Surrogate-model predictions

When the Fe_i–N_O center in monoclinic hafnium oxide is calculated with ML-estimated HSE06 (remark: shallow levels aren't counted), the transition level above valence band (0/-1) is 3.98 eV.